Estimates for ideal, clean interfaces

* film of tetragonal CuAl2 (110) on cubic YN (100): ML-estimated r2SCAN+rVV10 (remark: this method failed a lab check: work of separation) separation work 1.6 J/m^2
* film of fcc Pb (100) on monoclinic Nb2Se (001): ML-estimated r2SCAN+rVV10 separation work 0.8 J/m^2
* Im-3m Cs(111) on F-43m CuI(111)A: ML-estimated r2SCAN+rVV10 (remark: this method failed a lab check: work of separation) separation work 0.9 J/m^2
* film of hexagonal Co (10-11) on orthorhombic MgTe2O5 (010): ML-estimated r2SCAN+rVV10 (remark: this method failed a lab check: work of separation) separation work 1.2 J/m^2
* film of rhombohedral Ti2O3 (0001) on cubic ThN (100): ML-estimated r2SCAN+rVV10 separation work 2.7 J/m^2
* film of rhombohedral RbLuSe2 (10-14) on perovskite LaLuO3 (111): ML-estimated r2SCAN+rVV10 separation work 1.1 J/m^2
* Cmc21 Ge2ON2(010) on P42/mnm MgTa2O6(101): ML-estimated r2SCAN+rVV10 separation work 1.7 J/m^2
* Pm-3m Sr3BiN(100) on R-3c NdAlO3(01-12): ML-estimated r2SCAN+rVV10 separation work 2 J/m^2
* film of orthorhombic Sr3As4 (010) on orthorhombic SrCO3 (001): ML-estimated r2SCAN+rVV10 separation work 0.5 J/m^2
* film of fcc Cu (110) on rhombohedral Ga2O3 (10-11): ML-estimated r2SCAN+rVV10 (remark: this method failed a lab check: work of separation) separation work 1.6 J/m^2
* R-3 CaPdF6(01-12) on F-43m AlAs(110): ML-estimated r2SCAN+rVV10 separation work 2.1 J/m^2
* film of orthorhombic FeAl6 (001) on α-Ta (111): ML-estimated r2SCAN+rVV10 separation work 4.3 J/m^2
* film of cubic TmAu (110) on cubic FeSi (110): ML-estimated r2SCAN+rVV10 (remark: this method failed a lab check: work of separation) separation work 3 J/m^2
* film of orthorhombic NiGe (001) on orthorhombic HfSi2 (010): ML-estimated r2SCAN+rVV10 separation work 3 J/m^2
* Pm-3m NiAl(110) on I4/mmm Th2N2Te(101): ML-estimated r2SCAN+rVV10 (remark: this method failed a lab check: work of separation) separation work 1.2 J/m^2
* film of perovskite GdScO3 (100) on β-Mg2Si (110): ML-estimated r2SCAN+rVV10 separation work 1.2 J/m^2
* film of rock-salt InTe (111) on rhombohedral NaHoS2 (0001): ML-estimated r2SCAN+rVV10 (remark: this method failed a lab check: work of separation) separation work 0.7 J/m^2
* film of tetragonal AlInAs2 (100) [zincblende (110)] on orthorhombic antiperovskite Sr3SiO (100): ML-estimated r2SCAN+rVV10 separation work 1 J/m^2
* film of bcc Cr (110) on rhombohedral CuFeO2 (01-12): ML-estimated r2SCAN+rVV10 (remark: this method failed a lab check: work of separation) separation work 2.2 J/m^2
* Fm-3m Co2MnSi(111) on I4/mmm In(001): ML-estimated r2SCAN+rVV10 separation work 2.7 J/m^2
* film of hexagonal C (0001) on cubic HfN (100): ML-estimated r2SCAN+rVV10 separation work 0.8 J/m^2
* film of cubic ZnAl2O4 (111) on orthorhombic LaFeO3 (110): ML-estimated r2SCAN+rVV10 separation work 2.8 J/m^2
* film of tetragonal TiSb2 (110) on L12 HfIr3 (111): ML-estimated r2SCAN+rVV10 separation work 3.5 J/m^2
* Pm-3m YbIn(100) on P213 CoSi(110): ML-estimated r2SCAN+rVV10 separation work 2.7 J/m^2
* RuAl (110) deposited on N-terminated TaN (11−21) (ε-TaN structure): ML-estimated r2SCAN+rVV10 (remark: this method has passed no lab check, and failed one on pairs that react) ideal work of separation (W_sep) 3.3 J/m^2
* film of cubic LaPb3 (100) on orthorhombic Nb3B4 (001): ML-estimated r2SCAN+rVV10 separation work 2.4 J/m^2
* film of cubic LaZn (110) on rhombohedral TlSbTe2 (10-14): ML-estimated r2SCAN+rVV10 (remark: this method failed a lab check: work of separation) separation work 1.8 J/m^2
* P63mc GaN(10-10) on C2/m GaTe(20-1): ML-estimated r2SCAN+rVV10 separation work 0.3 J/m^2
* film of orthorhombic PbO (100) on orthorhombic SrCaSi (001): ML-estimated r2SCAN+rVV10 separation work 0.6 J/m^2
* Pm-3m HfIr3(111) on R-3 MgPdF6(01-12): ML-estimated r2SCAN+rVV10 (remark: this method failed a lab check: work of separation) separation work 3 J/m^2
* film of cubic Ir (111) on trigonal Ge2Sb2Te5 (0001): ML-estimated r2SCAN+rVV10 (remark: this method failed a lab check: work of separation) separation work 1.8 J/m^2
* P-4m2 AlInAs2(001) [zincblende (100)] on Fm-3m CaS(100): ML-estimated r2SCAN+rVV10 separation work 0.8 J/m^2